Properties predicted by machine learning (not first-principles results).

Within ML-r²SCAN, La2Cu(SeO4)2·2H2O [P2_1/c] is found to have an effective mass of a hole (m*h) of 17.2 m₀.
NaInSiCl6 [P312] was studied in ML-r²SCAN, where its effective mass of a hole (m*h) equals 1.25 m₀.
Within ML-r²SCAN, calcium mercury titanium oxide (Ca3HgTi4O12) [P4_2mc] is found to have an effective mass of a hole (m*h) of 1.91 m₀.
barium gallium rhenium oxide (Ba4Ga3ReO12) [Im-3m] was studied in ML-r2SCAN+U, where its effective mass of a hole (m*h) equals 2.66 m₀.
Within ML-r²SCAN, AgScS2 [R3m] is found to have an effective mass of a hole (m*h) of 0.74 m₀.
C22H38F6MnN8O4P [P-1] was studied in ML-r2SCAN+rVV10, where its effective mass of a hole (m*h) equals 25.2 m₀.
Within ML-r2SCAN+rVV10, C8H10P2 [P2_1/c] is found to have an effective mass of a hole (m*h) of 4.0 m₀.
SrNiSiO4 [Cm] was studied in ML-r²SCAN, where its effective mass of a hole (m*h) equals 5.9 m₀.
Fr2SbBr5 [I4mm] was studied in ML-r2SCAN+rVV10, where its effective mass of a hole (m*h) equals 2.10 m₀.
Within ML-r²SCAN, lithium copper oxide (Li2Cu2O3) [P2/m] is found to have an effective mass of a hole (m*h) of 2.50 m₀.
Fe(NO4)2 [R3] was studied in ML-r2SCAN+U, where its effective mass of a hole (m*h) equals 14.5 m₀.
C14H15ClN2 [P2_1] was studied in ML-r2SCAN+rVV10, where its effective mass of a hole (m*h) equals 8.3 m₀.
Within ML-r²SCAN, Mg2Pd(OH)8 [P2_1/c] is found to have an effective mass of a hole (m*h) of 5.7 m₀.
rubidium lithium barium fluoride (RbLiBaF4) [Cmcm] was studied in ML-r²SCAN, where its effective mass of a hole (m*h) equals 4.9 m₀.
KCr3Si3C3O20 [P-1] was studied in ML-r2SCAN+U, where its effective mass of a hole (m*h) equals 9.3 m₀.
K2ReBr2Cl4 [C2/m] was studied in ML-r2SCAN+rVV10, where its effective mass of a hole (m*h) equals 2.99 m₀.
LiGePH3I3 [Cc] (carriers: holes) was studied in ML-HSE06 with spin-orbit coupling where it matters, averaged at 300 K, over all directions, where its direction-averaged hole mass from HSE06 equals 0.54 m₀.
Within ML-r2SCAN+rVV10, potassium cerium sulfide (KCeS4) [P4/nbm] is found to have an effective mass of a hole (m*h) of 5.7 m₀.
Within ML-r2SCAN+rVV10, rubidium actinium gold sulfide (Rb3Ac2AuS4) [P2_1/c] is found to have an effective mass of a hole (m*h) of 1.48 m₀.
Within ML-r²SCAN, Gd3Lu3Al2SnO14 [P321] is found to have an effective mass of a hole (m*h) of 4.7 m₀.
Rb2KEuF6 [P21/c] was studied in ML-r²SCAN, where its effective mass of a hole (m*h) equals 37 m₀.
Within ML-r2SCAN+rVV10, C6H4ClIO2S [P2_1/c] is found to have an effective mass of a hole (m*h) of 5.0 m₀.
Within ML-r²SCAN, rubidium thallium fluoride (Rb4TlF5) [I4] is found to have an effective mass of a hole (m*h) of 2.47 m₀.
samarium zinc phosphide (SmZn3P3) [P6_3/mmc] was studied in ML-r2SCAN+rVV10, where its effective mass of a hole (m*h) equals 0.43 m₀.
K6Na3FeSb3P [P21] was studied in ML-r2SCAN+rVV10, where its effective mass of a hole (m*h) equals 4.3 m₀.
Within ML-r2SCAN+U, calcium cobalt oxide (Ca3CoO5) [I4/mcm] is found to have an effective mass of a hole (m*h) of 2.61 m₀.
VO(AsO4) (vanadyl arsenate) [C2] was studied in ML-r²SCAN, where its effective mass of a hole (m*h) equals 3.9 m₀.
MgNi2O4 [P-1] was studied in ML-r2SCAN+U, where its effective mass of a hole (m*h) equals 2.28 m₀.
Within ML-r²SCAN, sodium calcium rhenium oxide (NaCa2ReO6) [P2_1/c] is found to have an effective mass of a hole (m*h) of 9.7 m₀.
Within ML-HSE06 with spin-orbit coupling where it matters, averaged at 300 K, over all directions, Ag2BeSnTeS3 [Cm] is found to have a direction-averaged hole mass from HSE06 of 0.59 m₀.
Ba3Li8P2S6O8 [C2] was studied in an ML model of a calculation of effective masses (r2SCAN on HSE06's structure, without spin-orbit coupling), where its average hole effective mass equals 2.59 m₀.
stibiotantalite (TaSbO4) was studied in ML-r²SCAN, where its effective mass of a hole (m*h) equals 3.02 m₀.